Surrogate-model predictions

When P63/mmc Tc(0001) on P4/mmm BaNb7O9(001) is calculated with estimated r²SCAN+rVV10, the work of separation is 1.85 J m-2.

When MgCu2-type ScNi₂ (110) grown on trirutile MgSb₂O₆ (001) is calculated with estimated r²SCAN+rVV10 (remark: this method failed a lab check: work of separation), the work of separation is 4.62 J m-2.

We ran estimated r²SCAN+rVV10 on Fd-3m LuIr2(111) on Pm-3m ThRh3(111) and found that its work of separation is 3.8 J m-2.

We ran estimated r²SCAN+rVV10 on tetragonal Ba₂ZnN₂ (001) grown on PbFCl-type LaSF (001) and found that its work of separation is 0.78 J m-2.

We ran estimated r²SCAN+rVV10 on Tl(0001) on Pd-ended PdCoO2(0001) (delafossite structure) (remark: this method has passed no lab check, and failed one on pairs that react) and found that its work of separation is 2.91 J m-2.

When Pmmn RuB2(001) on Fm-3m Ni(100) is calculated with estimated r²SCAN+rVV10, the work of separation is 3.66 J m-2.

When the Ta₂Si (112)/Tl (0001) interface is calculated with estimated r²SCAN+rVV10 (remark: this method has passed no lab check, and failed one on pairs that react), the work of separation is 1.76 J m-2.

We ran estimated r²SCAN+rVV10 on rock-salt NbN (100) grown on trigonal Sc₂C (10-10) and found that its work of separation is 2.8 J m-2.

When CsCl-type TiTc (111) grown on rhombohedral ZnTiO₃ (0001) is calculated with estimated r²SCAN+rVV10 (remark: this method failed a lab check: work of separation), the work of separation is 2.56 J m-2.

We ran estimated r²SCAN+rVV10 on R32 Ni3S2(10-11) on Fddd Ag2SeO4(011) (remark: this method failed a lab check: work of separation) and found that its work of separation is 0.97 J m-2.

When orthorhombic SrHfO₃ (001) grown on orthorhombic Sr₂Nb₂O₇ (010) is calculated with estimated r²SCAN+rVV10, the work of separation is 1.11 J m-2.

We ran estimated r²SCAN+rVV10 on B35 CoSn (10-10) grown on hexagonal TaSi₂ (10-11) and found that its work of separation is 3.1 J m-2.

We ran estimated r²SCAN+rVV10 on trigonal TiSe₂ (0001) grown on tetragonal NbAs (101) and found that its work of separation is 0.76 J m-2.

When delafossite PtCoO₂ (0001) grown on B32 LiGa (111) is calculated with estimated r²SCAN+rVV10, the work of separation is 4.1 J m-2.

We ran estimated r²SCAN+rVV10 on hexagonal Co (10-11) grown on tetragonal PdHg (101) and found that its work of separation is 2.71 J m-2.

When orthorhombic Mo₂C (010) grown on trigonal IrGe₄ (0001) is calculated with estimated r²SCAN+rVV10, the work of separation is 3.38 J m-2.

We ran estimated r²SCAN+rVV10 on face-centered cubic Rh (100) grown on rhombohedral Sr₃P₂O₈ (0001) (remark: this method failed a lab check: work of separation) and found that its work of separation is 0.75 J m-2.

When hexagonal AuSn (10-11) grown on rhombohedral BaTiF₆ (11-20) is calculated with estimated r²SCAN+rVV10 (remark: this method failed a lab check: work of separation), the work of separation is 0.32 J m-2.

We ran estimated r²SCAN+rVV10 on tetragonal LaOCl (001) grown on tetragonal AgIn₅Se₈ (001) and found that its work of separation is 0.41 J m-2.

We ran estimated r²SCAN+rVV10 on cubic antiperovskite Ca₃PN (100) grown on m-LaVO₄ (010) and found that its work of separation is 1.09 J m-2.

When hexagonal NbAu₂ (11-20) grown on cubic Ge (100) is calculated with estimated r²SCAN+rVV10 (remark: this method failed a lab check: work of separation), the work of separation is 2.27 J m-2.

We ran estimated r²SCAN+rVV10 on Pnma PdGe(101) on I4/mmm Sr4As2O(001) (remark: this method failed a lab check: work of separation) and found that its work of separation is 1.23 J m-2.

When P-3m1 ZrTe2(0001) on P-31c Ti6O(0001) is calculated with estimated r²SCAN+rVV10, the work of separation is 2.03 J m-2.

When cubic ZrN (100) grown on tetragonal K₂HgO₂ (001) is calculated with estimated r²SCAN+rVV10 (remark: this method failed a lab check: work of separation), the work of separation is 1.29 J m-2.